Surrogate-model predictions

diamond cubic Si in Fd-3m, Na at an interstitial site and Te on the Si sublattice side by side by ML-predicted HSE06 → energy lowering upon pairing, Te_Si(+2) + Na_i(+1) → Te_Si–Na_i(+3) -0.74 eV
zinc-blende SiGe in F-43m, first-neighbour pair formed by a vacancy on the Si sublattice and Sn occupying one Ge site, an ordered alloy by ML-predicted HSE06 → binding energy (positive if they attract) (Fermi level at the conduction band's bottom) 0.7 eV